compound; functional; remark; predicted Tauc gap [eV]
Sn0.41In0.39Zn0.12W0.08O1.765 glass; ML-r²SCAN with HSE06's shift; "a learned potential made the glass; this method failed a lab check"; 2.70
Si0.84Pb0.16O1.84 glass; ML-r²SCAN with HSE06's shift; "a learned potential made the glass; this method failed a lab check"; 5.09
Lu0.76Hf0.24O1.62 glass; ML-r²SCAN with HSE06's shift; "a learned potential made the glass; this method failed a lab check"; 5.25
amorphous Al51Hf34Si15 oxynitride with 32% N; ML-r²SCAN with HSE06's shift; "a learned potential made the glass; this method failed a lab check"; 4.28